{"compound": "Ba2SnO4(001)/AlN(10-10) interface", "method": "ML-r²SCAN+rVV10", "remark": "this method failed a lab check", "work of interfacial separation [J m-2]": 1.52}